crystal, symmetry, system, theory, diffusion barrier [eV]
Ca₂ZnMoRhO₈, #62, "Zn vacancy diffusion, ion charge: 3, path: the easiest", ML-HSE06 on a learned potential's paths, 1.52
MnZn₇, #215, "Zn vacancy diffusion, path: the easiest", ML-r2SCAN on a learned potential's paths, 0.28